Learned estimates of DFT results for known or invented materials (not first-principles results).

Bi(01-12)–monolayer ZrSe3 interface / ML-r2SCAN+rVV10 with HSE06 band edges (remark: this method failed a lab check) / electron injection barrier: 0.43 eV
Tl(0001)–monolayer ZrS2 interface / ML-r2SCAN+rVV10 with HSE06 band edges (remark: this method failed a lab check) / electron injection barrier: 0.28 eV
monolayer PbI2 on In(101) / ML-r2SCAN+rVV10 with HSE06 band edges (remark: this method failed a lab check) / electron injection barrier: -0.26 eV
NiSi2(111)–monolayer h-BN interface / ML-r2SCAN+rVV10 with HSE06 band edges (remark: this method failed a lab check) / electron injection barrier: 3.20 eV